Within ML-r²SCAN, MnPtSr (P-62m) is found to have an electronic density of states N(EF) with SO coupling of 0.451 per eV per atom.